Task: estimate the ML-r²SCAN result for SrMgO₂ (space group P3₁21).
Answer: isotopically pure average lattice thermal conductivity at 300 K (r2SCAN, BTE) 4.0 W m-1 K-1

Task: estimate the ML-r²SCAN result for CaAl2Rh2PbO12 (space group R3) (at 300 K).
Answer: isotopically pure lattice thermal conductivity 5.8 W m-1 K-1

Q: What does ML-r²SCAN give for Ag₂P₇ (space group C2/m)?
A: The isotopically pure average lattice thermal conductivity at 300 K (r2SCAN, BTE) is 1.80 W m-1 K-1.

Q: What does ML-r²SCAN give for AgCu(SiO₄)₂ (space group P-1) (T/K = 300)?
A: The isotopically pure lattice thermal conductivity is 9.2 W m-1 K-1.

Task: estimate the ML-r²SCAN result for Ba₂ZnY(BO₃)₃ (space group P-1) (T/K = 300).
Answer: isotopically pure lattice thermal conductivity 2.15 W m-1 K-1

Task: estimate the ML-r2SCAN+rVV10 result for CaSiAs₂S₆ (space group P1) (T/K = 300).
Answer: isotopically pure lattice thermal conductivity 1.10 W m-1 K-1

Task: estimate the ML-r2SCAN+rVV10 result for Ca₃Zn₉Te₈O₄ (space group C2/c).
Answer: isotopically pure average lattice thermal conductivity at 300 K (r2SCAN, BTE) 1.25 W m-1 K-1

Task: estimate the ML-r²SCAN result for Ag₂CdSnTe₄ (space group I-42m).
Answer: isotopically pure average lattice thermal conductivity at 300 K (r2SCAN, BTE) 1.15 W m-1 K-1